Properties predicted by machine learning.

Task: estimate the ML-r2SCAN result for Na3TlF6 (sodium thallium fluoride) in R-3.
Answer: m_h 16.3 m_e

Q: What does ML-r2SCAN+rVV10 give for C14H16N2O5S in P-1?
A: The electron band mass is 7.8 m_e.

Task: estimate the ML-r2SCAN with HSE06 band edges result for a missing Pb atom (v_Pb) in Ba9 O26 Pb6 Si3 Sn1 in P3m1 (at the allowed chemical potentials that minimize its formation energy) (remark: further charges may be stable).
Answer: midgap formation energy 1.77 eV

Q: What does ML-r2SCAN+U give for Mn1 O4 Ra1 Si1 in Cmcm (remark: without LO-TO splitting)?
A: The top zone-centre optical mode is 953 1/cm.

Task: estimate the ML-r2SCAN result for InTaO4 in Cmcm.
Answer: direction-averaged coefficient of linear thermal expansion (CLTE) at 300 K 2.9 ppm/K

Q: What does ML-HSE06 give for a missing O atom (v_O) in O14 Se7 Te9 Tl2 in P4/nmm (remark: further charges may be stable)?
A: The trap level E_t − E_v (+1/0) is 1.02 eV.

Task: estimate the ML-r2SCAN+rVV10 with HSE06 band edges result for InAs(110) (F-43m) deposited on Bi2TeO5(100) (Aem2).
Answer: valence-band edge of the film above that of the substrate 1.94 eV

Q: What does ML-r2SCAN give for Ag24 As1 S32 Sb7 in P21?
A: The ion-clamped dielectric constant (r²SCAN) is 8.02.

Task: estimate the ML-revTPSS result for intermetallic Li5Rh3In8 in Pm-3m.
Answer: predicted energy band gap 0.00 eV

Task: estimate the ML-r2SCAN+rVV10 with HSE06 band edges result for NbSb2(001) (C2/m) deposited on Zn2SnO4(010) (Imma) [spinel (110)] (remark: this method failed a lab check).
Answer: Schottky barrier to the conduction band -0.02 eV

Q: What does ML-r2SCAN give for the (041) surface of ScW2AuB3 in Cmcm?
A: The electron work function is 4.43 eV.

Q: What does ML-HSE06 give for a Gd atom occupying an Ag lattice site (Gd_Ag) in Ag3NbS4 (silver niobium sulfide) in P-43m (remark: further charges may be stable; 4f levels left out)?
A: The trap level E_t − E_v (+1/0) is 1.24 eV.

Q: What does ML-r2SCAN give for the (10-11) surface plane of Sr2Ti7O16 (strontium titanium oxide) in R-3?
A: The surface energy is 1.05 J m⁻².

Task: estimate the ML-r2SCAN, averaged at 300 K, over all directions result for V6Cd7Au2O25 (vanadium cadmium gold oxide) in P21.
Answer: ⟨m_h*⟩ 7.8 m_e

Q: What does ML-r2SCAN+U give for BaSrZr2O6 (barium strontium zirconium oxide) in P-6m2?
A: The electron band mass is 0.70 m_e.

Task: estimate the ML-r2SCAN+rVV10 result for C1 Ga3 N3 Sn1 in Pmn21.
Answer: bulk modulus B 180 GPa